Properties predicted by machine learning for known or invented materials.

tetragonal barium palladium silicide BaPd$_{2}$Si$_{2}$ (space group I4/mmm, No. 139) was studied in ML-r2SCAN meta-GGA, where its C$_{abs}$/V of a small sphere in water (400–700 nm) equals 31.3 μm²/μm³.